Values estimated by a neural network for possibly hypothetical materials (not first-principles results).

[ML-r2SCAN+rVV10] film of Mg(0001) on ZrSiO4(101) (zircon structure) (remark: this method failed a lab check): interfacial work of separation = 1.05 J/m2
[ML-DFT-r2SCAN] Mn3Ni on amorphous HfO2 (remark: a learned potential made the glass; this method failed a lab check): effective gate work function φ_m,eff = 4.14 eV
[ML-r2SCAN+rVV10] Sr3O2 (P21/m): predicted bandgap = 0.00 eV
[ML-DFT-r2SCAN] tetragonal ScMoO4 (I41md): bulk elastic modulus = 209 GPa
[ML-DFT-r2SCAN] Pu3Cu3Sb4 (I-43d): rigidity modulus = 48.3 GPa
[ML-r2SCAN+rVV10] amorphous Si62Hf26La12 oxynitride with 14% N (remark: a learned potential made the glass): energy of formation ΔE_f = -2.95 eV atom⁻¹
[ML-DFT-r2SCAN] orthorhombic Cu14Sn2As4RuPt (Pmm2): rigidity modulus = 40.7 GPa
[ML-DFT-r2SCAN] tetragonal LiMgFeGe (I-4m2): bulk elastic modulus = 65 GPa